ML-DFT (r2SCAN) predicts that Sr2Zn3FeSb4 (P-4m2) has a maximum Drude plasma frequency of 3.49 eV.
ML-DFT (r2SCAN) predicts that TiPd3Pt4 (Immm) has a maximum Drude plasma frequency of 4.40 eV.
ML-DFT (r2SCAN) gives In2Cu5PtAu5 (#107) a maximum Drude plasma frequency of 6.69 eV.
ML-DFT (r2SCAN) gives Ni2AlB3 (#160) a maximum Drude plasma frequency of 4.72 eV.
ML-DFT (r2SCAN) gives Ca4Nb2Zn3 (#12) a maximum Drude plasma frequency of 2.79 eV.
ML-DFT (r2SCAN) gives Sc5Ir2Zn (#42) a maximum Drude plasma frequency of 2.34 eV.
ML-DFT (r2SCAN) predicts that Y2IrGe2 (P-62m) has a maximum Drude plasma frequency of 3.88 eV.
ML-DFT (r2SCAN) predicts that BaZnGa2Al (#119) has a maximum Drude plasma frequency of 4.91 eV.
ML-DFT (r2SCAN) predicts that Ca4Co3Ga16 (P4/mmm) has a maximum Drude plasma frequency of 3.56 eV.
ML-DFT (r2SCAN) gives CoRu8 (#139) a maximum Drude plasma frequency of 5.33 eV.
ML-DFT (r2SCAN) predicts that V5CrTcIr4 (#123) has a maximum Drude plasma frequency of 5.24 eV.
ML-r²SCAN+rVV10 predicts that MgNi5As4 (#11) has a maximum Drude plasma frequency of 4.24 eV.
ML-DFT (r2SCAN) predicts that ErRh3B2 (#191) has a maximum Drude plasma frequency of 7.35 eV.
ML-DFT (r2SCAN) predicts that Y6AlZn14Ga3 (#38) has a maximum Drude plasma frequency of 3.99 eV.
ML-DFT (r2SCAN) gives Hf4GeSiC2 (P-6m2) a maximum Drude plasma frequency of 5.19 eV.
ML-DFT (r2SCAN) gives Ir3PdNb (C2/m) a maximum Drude plasma frequency of 4.66 eV.
ML-DFT (r2SCAN) predicts that Ti5Ir2Zn (#42) has a maximum Drude plasma frequency of 2.75 eV.
ML-DFT (r2SCAN) gives La2Ru2Y2O (C2/m) a maximum Drude plasma frequency of 2.70 eV.
ML-DFT (r2SCAN) gives Mg4Rh5As (P4/mmm) a maximum Drude plasma frequency of 4.84 eV.
ML-r²SCAN+rVV10 gives Y8Nb3NiBi11 (#82) a maximum Drude plasma frequency of 1.98 eV.
ML-DFT (r2SCAN) predicts that YMnBi2 (#164) has a maximum Drude plasma frequency of 3.58 eV.
ML-DFT (r2SCAN) gives Sr2In7Si (#115) a maximum Drude plasma frequency of 5.11 eV.
ML-DFT (r2SCAN) gives Al2Pd2In (#130) a maximum Drude plasma frequency of 5.50 eV.
ML-DFT (r2SCAN) gives CaMn5Bi3 (Cmcm) a maximum Drude plasma frequency of 2.25 eV.